Values estimated by a neural network (not simulated directly):

When V_Ho^× in A-type holmium oxide (at the Ho-rich extreme) is calculated with ML-r2SCAN, the E_form is 13.33 eV. When V_Sb^× in Ba2PaSb3 (C2/m) (at the Sb-rich extreme) is calculated with ML-r2SCAN+rVV10, the E_form is 2.92 eV. When v_N^× in Ti3V3N (Fd-3m) (at the N-rich extreme) is calculated with ML-r2SCAN, the E_form is 4.62 eV. We ran ML-r2SCAN on a neutral Nd vacancy in CaNd2Ru3Si9 (Fmm2) (Nd-rich) and found that its E_form is 5.04 eV. When a neutral O vacancy in Co2Ge3O8 (C2/m) (O-rich) is calculated with ML-r2SCAN, the E_form is 4.59 eV. When V_O^× in Li4Co3CrO8 (R-3m) (at the O-rich extreme) is calculated with ML-r2SCAN+U, the E_form is 4.43 eV. When V_Cu^× in CuSbTe2PSe (Pnma) (at the Cu-rich extreme) is calculated with ML-r2SCAN+rVV10, the E_form is 0.45 eV. We ran ML-r2SCAN on V_Pt^× in Ca2La2GaSnPt6 (R-3m) (at the Pt-rich extreme) and found that its E_form is 1.78 eV. We ran ML-r2SCAN on V_N^× in Hf4GaN2 (Cmcm) (at the N-rich extreme) and found that its E_form is 4.17 eV. We ran ML-r2SCAN on a neutral Ge vacancy in Y2RhGa4Ge3 (P-4m2) (Ge-rich) and found that its E_form is 0.05 eV. We ran ML-r2SCAN on V_N^× in Hf2TiB4N (R-3m) (at the N-rich extreme) and found that its E_form is 3.60 eV. We ran ML-r2SCAN on V_N^× in HfTa2N (P4/nmm) (at the N-rich extreme) and found that its E_form is 3.76 eV.